Predictions of a model fitted to DFT for real and hypothetical materials (not calculations)

According to ML-HSE06, In<sub>2</sub>GeSe<sub>5</sub> (space group Cmc2<sub>1</sub>) has a predicted band gap of 1.52 eV.
At the ML-HSE06 level, the calcium tantalum nitride CaTa<sub>2</sub>N<sub>4</sub> (space group Cmcm) shows a predicted band gap of 1.13 eV.
At the ML-HSE06 level, Ca2WBr6 (space group C2/m) shows a predicted band gap of 2.86 eV.
According to ML-HSE06, V<sub>2</sub>Ca<sub>5</sub>O<sub>4</sub>Se<sub>8</sub> (space group Cmce) has a predicted band gap of 1.32 eV.